LaB6–α-Ga2O3(0001) interface
functional: ML-r2SCAN with HSE06 band edges
remark: this method failed a lab check
Ec − EF at the interface: 0.25 eV

PdAs2 on SiGe(001)
functional: ML-r2SCAN with HSE06 band edges
remark: this method failed a lab check
Ec − EF at the interface: 0.77 eV

ZrBi–Si(111) interface
functional: ML-r2SCAN with HSE06 band edges
remark: this method failed a lab check
Ec − EF at the interface: 0.29 eV

WGe2–c-BN(001) interface
functional: ML-r2SCAN with HSE06 band edges
remark: this method failed a lab check
Ec − EF at the interface: 3.12 eV

Nb3Te–GaN(10-10) interface
functional: ML-r2SCAN with HSE06 band edges
remark: this method failed a lab check
Ec − EF at the interface: 0.84 eV

Ti2Ga3–AlGaAs2(001) interface
functional: ML-r2SCAN with HSE06 band edges
remark: this method failed a lab check
Ec − EF at the interface: 0.81 eV

Ti3Pt5–AlGaN2(10-10) interface
functional: ML-r2SCAN with HSE06 band edges
remark: this method failed a lab check
Ec − EF at the interface: 1.62 eV

AuSb2–GaN(0001) interface
functional: ML-r2SCAN with HSE06 band edges
remark: this method failed a lab check
Ec − EF at the interface: 0.71 eV

IrGa–AlGaN2(000-1) interface
functional: ML-r2SCAN with HSE06 band edges
remark: this method failed a lab check
Ec − EF at the interface: 2.14 eV

V5Si3–β-Ga2O3(100) interface
functional: ML-r2SCAN with HSE06 band edges
remark: this method failed a lab check
Ec − EF at the interface: 0.26 eV

VPd3–β-Ga2O3(100) interface
functional: ML-r2SCAN with HSE06 band edges
remark: this method failed a lab check
Ec − EF at the interface: 0.61 eV

TiNiGa–3C-SiC(001) interface
functional: ML-r2SCAN with HSE06 band edges
remark: this method failed a lab check
Ec − EF at the interface: 0.42 eV